Estimates from a network trained on simulations for known or invented materials (not first-principles results):

ML-r²SCAN gives the (110) facet of tetragonal Ti3TaN4 in I4/mmm, tetragonal a surface energy of 1.6 J/m2.

ML-r²SCAN+rVV10 with HSE06 band edges gives a film of SrSb2O6 (11-20) on TiS3 (001) a valence offset (film less substrate) of -2.6 eV.

ML-r²SCAN gives CaRhGe2 in Cmcm a shear modulus of 34 GPa.

ML-r²SCAN gives CoPt on amorphous HfO2 (remark: a learned potential made the glass; this method failed a lab check) an effective work function of 4.8 eV.

ML-GW (G0W0 from r²SCAN) predicts that monoclinic RhGe2 in P21/c, monoclinic has an estimated band gap of 0.4 eV.

ML-HSE06 predicts that monoclinic SrFeTaO5 in C2/c, monoclinic has an electronic permittivity of 4.1.

ML-r²SCAN with hybrid band edges predicts that the Y0.7Ta0.3O1.54N0.17/Si heterojunction (remark: a learned potential made the glass; this method failed a lab check) has an electron barrier of 1.4 eV.

ML-HSE06 predicts that the point defect Li(Sr) in tetragonal K2SrP4O12 in I-4, tetragonal (remark: further charges may be stable) has a transition level above valence band (0/-1) of 0.9 eV.

ML-RPBE gives the (001) facet of tetragonal ZrFe2SIn2 in P-4m2, tetragonal an adsorption energy of O by RPBE of 0.2 eV.

ML-r²SCAN gives rhombohedral Bi2(SO4)3 in R-3c, rhombohedral (remark: without LO-TO splitting) a highest zone-center phonon frequency of 1251 cm-1.

ML-r²SCAN+rVV10 with HSE06 band edges gives the point defect Li(i) in orthorhombic Sc2Te3 in Fddd, orthorhombic (defect formation energy minimized over growth conditions) (remark: further charges may be stable) a formation energy with Fermi level in mid gap of -0.2 eV.

ML-r²SCAN+rVV10 predicts that monoclinic ClH4Zn(ClH3)PO4 in P21/c, monoclinic has a mean electron effective mass of 0.6 m_e.